amorphous 69.1SiO2·21.2Nb2O5·9.7ZnO by ML-r2SCAN with HSE06's shift (remark: a learned potential made the glass; this method failed a lab check) -> estimated Eg (Tauc) 4.67 eV
In7Te10 (R32) by ML-r2SCAN+rVV10 -> conduction-band effective mass 0.85 m_e
ScGa/Si(111) Schottky contact by ML-r2SCAN with HSE06 band edges (remark: this method failed a lab check) -> barrier height ΦBn 0.26 eV
Zr(0001) (P63/mmc) on ZrW2(111) (Fd-3m), fit 2 by ML-r2SCAN+rVV10 (remark: this method failed a lab check) -> W_sep 5.77 J m⁻²
amorphous Al63Si29V8 oxide by an ML model of a learned potential -> specific mass 2.72 g/cm3
ThRh2 (I4/mmm), (001) surface by ML-r2SCAN -> work function φ 3.58 eV
amorphous 69.8HfO2·26MgO·4.2Al2O3 by ML-r2SCAN+rVV10 (remark: a learned potential made the glass) -> gravimetric density 7.96 g/cm3
amorphous Sb83Ta17 oxide by ML-HSE06 (remark: a learned potential made the glass) -> estimated E_gap (incl. tail states) 3.62 eV
LuCr6Si4W2 (Cmcm) by ML-r2SCAN (remark: without LO-TO splitting) -> highest optical phonon frequency at Γ 448 1/cm
In0.9375Al0.0625As/Al0.25Ga0.75P0.1875Sb0.8125 on InP0.9375Sb0.0625(110) by ML-HSE06 + spin-orbit coupling (remark: this method failed a lab check) -> VBM of In0.9375Al0.0625As relative to Al0.25Ga0.75P0.1875Sb0.8125 -0.39 eV
Mo3Ta/a-HfO2, with 4.5 O/nm² at the interface by ML-r2SCAN (remark: a learned potential made the glass; this method failed a lab check) -> effective work function 4.13 eV
CaVSb3 (Pbcm) by ML-r2SCAN+rVV10 -> bulk elastic modulus 53 GPa